Estimates, from a fitted model

For each compound: ML-estimated enthalpy of formation [eV/at.]; ML-estimated shear modulus [GPa]; ML-estimated Debye characteristic temperature [kelvin]
HoTeBi = -1.12 33 192
W3Fe2O12 = -2.00 32 321
RhNi3 = -0.02 80 428
KB15 = -0.12 140 1111
Pt2Ce = -1.05 62 223
Lu2Se3 = -2.02 29 216
TaNaSe3 = -0.97 15 174
YbKO2 = -3.01 49 372
SmH3 = -0.61 47 400
Zn2Mn3O8 = -1.89 64 505
VHf = -0.06 32 188
Pt2Rb = -0.19 37 188
Mo3TeSe7Br6 = -0.46 9 151
Sr3GaCl9 = -2.44 13 223
SnHfO4 = -2.93 100 498
Li0.05Ni0.95O = -1.28 90 602